Estimated by a model fitted to DFT

Crystal, Space group, Case, Method, Remark, Result
corundum alumina, -, "diffusion of aluminum-site iron via aluminum vacancies, charge state -1", ML-predicted r2SCAN meta-GGA, -, migration barrier 2.7 eV
3C-SiC, F-43m, Ge on Si's site next to Ge on Si's site, surrogate HSE06 hybrid DFT, -, binding energy (positive if they attract) (Ge_Si(0) + Ge_Si(0) → Ge_Si–Ge_Si(0)) -0.06 eV
baddeleyite-type hafnium oxide, -, complex of substitutional copper on the hafnium site and substitutional carbon on the oxygen site (CuHf–CO), surrogate HSE06 hybrid DFT, shallow levels aren't counted, transition level above valence band (+1/0) 3.27 eV